Estimated by a model fitted to DFT

surrogate HSE06 run on monoclinic HfO2, first-neighbour pair formed by a single O vacancy and Li substituting for Hf (remark: shallow levels aren't counted) finished: transition level for +2/+1 relative to the VBM = 0.62 eV
ML-HSE06 run on 3C-SiC in F-43m, nearest-neighbour configuration of Ga at a site normally held by Si and one B atom in place of a host Si atom (remark: shallow levels aren't counted) finished: transition level above valence band (-1/-2) = 1.04 eV